CaSnxTi1−xO3 (x = 0.25)–CaZrO3 heterointerface on a (001) PrScO3 substrate by an ML model of a dielectric-dependent hybrid+SOC (remark: this method failed a lab check) → hole barrier from the first layer into the second 0.4 eV
β-Al0.5In0.25Ga1.25O3/β-Al1.25In0.25Ga0.5O3 on β-Al1.25Ga0.75O3(−201) by an ML model of a dielectric-dependent hybrid+SOC (remark: this method failed a lab check) → hole barrier from the first layer into the second 0.3 eV
BiAlxSc1−xO3 (x = 0.5)–BaZrxTi1−xO3 (x = 0.25) heterointerface on a (001) SrSn0.75Ti0.25O3 substrate by an ML model of a dielectric-dependent hybrid+SOC (remark: this method failed a lab check) → hole barrier from the first layer into the second 0.6 eV
β-(InxGa1−x)2O3 (x = 0.125)–β-(AlxIn1−x)2O3 (x = 0.75) heterointerface on a (001) β-Ga2O3 substrate by an ML model of a dielectric-dependent hybrid+SOC (remark: this method failed a lab check) → hole barrier from the first layer into the second 0.3 eV
LaYO3/BaSnO3 on BiScO3(001) by an ML model of a dielectric-dependent hybrid+SOC (remark: this method failed a lab check) → hole barrier from the first layer into the second 0.6 eV
β-AlInxGa1−xO3 (x = 0.5)–β-(AlxIn1−x)2O3 (x = 0.75) heterointerface on a (001) β-AlGaO3 substrate by an ML model of a dielectric-dependent hybrid+SOC (remark: this method failed a lab check) → hole barrier from the first layer into the second 0.3 eV
LaYO3–BiScO3 heterointerface on a (001) Sr0.5Pb0.5SnO3 substrate by an ML model of a dielectric-dependent hybrid+SOC (remark: this method failed a lab check) → hole barrier from the first layer into the second -0.8 eV
La0.5Y0.5Al0.5Ga0.5O3/CaTiO3 on LaGaO3(001) by an ML model of a dielectric-dependent hybrid+SOC (remark: this method failed a lab check) → hole barrier from the first layer into the second -0.3 eV
β-Al0.25In0.25Ga1.5O3/β-In0.25Ga1.75O3 on β-Al1.25In0.25Ga0.5O3(−201) by an ML model of a dielectric-dependent hybrid+SOC (remark: this method failed a lab check) → hole barrier from the first layer into the second 0.0 eV
SrZrxHf1−xO3 (x = 0.5)–SrxPb1−xTiO3 (x = 0.5) heterointerface on a (001) PrScO3 substrate by an ML model of a dielectric-dependent hybrid+SOC (remark: this method failed a lab check) → hole barrier from the first layer into the second -1.5 eV
CaZrO3–PbZrxGe1−xO3 (x = 0.25) heterointerface on a (001) La0.5Bi0.5Ga0.75In0.25O3 substrate by an ML model of a dielectric-dependent hybrid+SOC (remark: this method failed a lab check) → hole barrier from the first layer into the second -1.2 eV
BaTiO3–PbTiO3 heterointerface on a (001) KTaO3 substrate by an ML model of a dielectric-dependent hybrid+SOC (remark: this method failed a lab check) → hole barrier from the first layer into the second -0.9 eV